A fitted model's guesses for materials that may not exist (not calculations).

| Crystal | Symmetry | Theory | Remark | Result |
|---|---|---|---|---|
| N24H30S2Se4 | P-1 | ML-r²SCAN+rVV10 | - | electron density of states mass 5 m_e |
| amorphous SiO<sub>2</sub>-B<sub>2</sub>O<sub>3</sub>-ZrO<sub>2</sub> (22 mol% B<sub>2</sub>O<sub>3</sub> and 7.3 mol% ZrO<sub>2</sub>, balance SiO<sub>2</sub>) | - | ML-r²SCAN with HSE06's shift | a learned potential made the glass; this method failed a lab check | refractive index at 633 nm 1.50 |